Surrogate-model predictions

At the ML-estimated hybrid DFT (HSE06) level, the Na–vacancy pair moving on the B sublattice in zincblende boron nitride (#216) (-5 charge state) shows a migration barrier of 3.32 eV. According to ML-hybrid DFT (HSE06), As on Al's site next to Sc on Al's site in alpha-Al2O3 (R-3c) has an E_bind for As_Al²⁺ + Sc_Al⁰ -> (As_Al-Sc_Al)²⁺ (energy cost of separating the pair) of 0.17 eV. According to estimated hybrid DFT (HSE06), Cl on N's site next to Sn on Ga's site in wurtzite GaN (P63mc) has an E_bind for Cl_N²⁺ + Sn_Ga⁺ -> (Cl_N-Sn_Ga)³⁺ (energy cost of separating the pair) of -1.42 eV. According to surrogate hybrid DFT (HSE06), a nearest-neighbor Be_Si–B_C pair in 3C-carborundum (#216) (remark: shallow levels aren't counted) has an ε(3+/2+) − Ev of 0.23 eV. At the ML-hybrid DFT (HSE06) level, a nearest-neighbor Sn_Cu–Mn_Cu pair in cuprite dicopper oxide shows an E_bind for Mn_Cu⁰ + Sn_Cu⁰ -> (Mn_Cu-Sn_Cu)⁰ (energy cost of separating the pair) of 0.49 eV. At the ML-hybrid DFT (HSE06) level, a nearest-neighbor V_Si–S_Si pair in zincblende Si0.5Ge0.5 (long-range-ordered alloy) shows an E_bind for S_Si⁰ + V_Si²⁻ -> (S_Si-V_Si)²⁻ (energy cost of separating the pair) of 1.29 eV. At the ML-estimated hybrid DFT (HSE06) level, B hopping between interstitial positions in bulk 2H-tungsten(IV) selenide (#194) (+1 charge state) shows a migration barrier of 1.16 eV. At the ML-predicted hybrid DFT (HSE06) level, Al on Mo's site next to Na on Mo's site in 2H-MoS2 (P63/mmc) (remark: shallow levels aren't counted) shows an Ec − ε(−/2−) of 1.11 eV.